Estimates, from a fitted model

# ML-estimated band gap [eV]; ML-estimated shear modulus [GPa]; ML-estimated θ_D [kelvin]; ML-estimated volume per atom [Å³ per atom]; ML-estimated Young modulus [GPa]
Cd0.99In0.01Cr2S3.93 (No. 227), 1.61 32.7 302 19.08 86
Mn0.24Cd3.76Sb2I3, 1.76 10.4 131 33.9 27.5
RbInCdS3, 2.83 13.1 192 27.9 34.4
Cs2SnBr5.86Cl0.14, 3.09 5.8 115 35.6 14.4
CaAg2GeS4, 1.92 15.2 215 21.7 40.0
Cs2Mg2ZnTe9Sb2, 1.03 9.0 134 37.3 22.7
Y2TeO2, 2.18 43.4 323 19.02 108
Pr3CuO5, 2.71 47.8 337 15.29 125
CaZrTe0.09S2.91, 1.90 35.3 339 22.5 85
Ca0.6N4Sr0.4Ta2, 1.46 126 472 12.37 306
Pr2.9Ce0.1IrO7, 0.56 59 369 14.03 156
Nb2AgAsS10, 1.66 15.4 238 22.1 39.2
Mo0.6W0.4S2, 2.00 40.6 287 17.78 98
Sr2Bi2Se2O3, 1.50 26.5 218 21.7 67
YMgInO4, 4.44 63 493 12.93 167
AlFeSe3, 1.22 19.6 217 21.9 51
Mg2GeS4, 3.15 29.9 375 20.5 77
RbSc0.25Dy0.75S2, 3.51 29.3 276 26.5 72
TbTeI5, 1.75 7.2 112 42.3 18.0
SrHfS1.2Se1.8, 1.81 33.8 242 24.9 82
Cs3RbAlAs2Cl13, 3.43 5.6 147 31.5 14.4
CsPrCdS3, 3.08 16.0 194 29.4 40.5
CsVO2(WO3), 1.76 30.1 276 16.70 77
Ga1.55Sb0.45Te0.003, 0.77 26.4 223 22.8 69
In2HgO0.4S3.6, 1.74 22.0 202 22.3 58
Ca2In2SiH2O8, 4.49 46.8 446 11.52 122
SrK2SnS4, 3.19 13.5 221 27.3 33.5
Li6Cd5Sn3Se14, 2.04 13.9 206 26.1 36.3
LaSmInH3O6, 4.39 42.0 376 11.61 107
Sr2SmInSe5, 2.28 23.4 218 27.9 59
CuGeTe2, 0.63 19.9 213 27.2 52
BaBr0.6I1.4O6, 4.33 14.9 211 17.67 38.7